Neural-network predictions for possibly hypothetical materials.

With ML-r2SCAN, we obtain for KYO₂ (#166) (remark: without LO-TO splitting) an ω_max(Γ) of 484 cm⁻¹.
Calculations on Ba₃Cu₂SnTeSeS₄ (#2) with ML-r²SCAN+rVV10 (remark: without LO-TO splitting) yield an ω_max(Γ) of 340 cm⁻¹.
Calculations on Ga₂InTe₃ (#12) with ML-r²SCAN+rVV10 (remark: without LO-TO splitting) yield an ω_max(Γ) of 266 cm⁻¹.
Calculations on PdSb (#62) with ML-r2SCAN (remark: without LO-TO splitting) yield an ω_max(Γ) of 181 cm⁻¹.
Calculations on Al3In8AuN12 (I-4m2) with ML-r2SCAN (remark: without LO-TO splitting) yield an ω_max(Γ) of 739 cm⁻¹.
Calculations on MnCoP₄O₁₂ (#18) with ML-r²SCAN+U (remark: without LO-TO splitting) yield an ω_max(Γ) of 1315 cm⁻¹.
Calculations on KNa₂AlSi₉B₂O₂₄ (#2) with ML-r2SCAN (remark: without LO-TO splitting) yield an ω_max(Γ) of 1296 cm⁻¹.
Calculations on CaCuTiNbO₆ (#146) with ML-HSE06 (remark: without LO-TO splitting) yield an ω_max(Γ) of 846 cm⁻¹.
Calculations on MoGa3 (P42/mnm) with ML-r2SCAN (remark: without LO-TO splitting) yield an ω_max(Γ) of 300 cm⁻¹.
With ML-r2SCAN, we obtain for Mg7Mn2CuS8O2 (P21/c) (remark: without LO-TO splitting) an ω_max(Γ) of 496 cm⁻¹.
Calculations on C₄H₄Ag₂O₆ (#20) with ML-r²SCAN+rVV10 (remark: without LO-TO splitting) yield an ω_max(Γ) of 3218 cm⁻¹.
Calculations on Ba₇Ga(BO₃)₆ (#148) with ML-r2SCAN (remark: without LO-TO splitting) yield an ω_max(Γ) of 1246 cm⁻¹.
Calculations on Rb2As4O9 (P42/m) with ML-r²SCAN+U (remark: without LO-TO splitting) yield an ω_max(Γ) of 933 cm⁻¹.
With ML-r²SCAN+rVV10, we obtain for Cu₂CdGeSe₂S₂ (#42) (remark: without LO-TO splitting) an ω_max(Γ) of 351 cm⁻¹.
With ML-r²SCAN+U, we obtain for SrCo₂(AsO₄)₂ (#148) (remark: without LO-TO splitting) an ω_max(Γ) of 897 cm⁻¹.
With ML-HSE06, we obtain for MnS₂ (#113) (remark: without LO-TO splitting) an ω_max(Γ) of 413 cm⁻¹.
With ML-HSE06, we obtain for Cs₃As₄OBr₂Cl₄F₇ (#1) (remark: without LO-TO splitting) an ω_max(Γ) of 806 cm⁻¹.
Calculations on Ca2Ru3O8 (C2/m) with ML-PBEsol+U (remark: without LO-TO splitting) yield an ω_max(Γ) of 651 cm⁻¹.
With ML-r²SCAN+U, we obtain for TaVO₄ (#12) (remark: without LO-TO splitting) an ω_max(Γ) of 888 cm⁻¹.
Calculations on CuGePS (#29) with ML-r²SCANh (remark: without LO-TO splitting) yield an ω_max(Γ) of 428 cm⁻¹.
With ML-r²SCAN+rVV10, we obtain for Lu(OH)₂F (#62) (remark: without LO-TO splitting) an ω_max(Γ) of 3775 cm⁻¹.
Calculations on NiSiBO₄ (#82) with ML-r²SCAN+U (remark: without LO-TO splitting) yield an ω_max(Γ) of 1130 cm⁻¹.
With ML-r2SCAN, we obtain for Ru₂TaSn (#225) (remark: without LO-TO splitting) an ω_max(Γ) of 197 cm⁻¹.
Calculations on LaBS₃ (#33) with ML-r2SCAN (remark: without LO-TO splitting) yield an ω_max(Γ) of 878 cm⁻¹.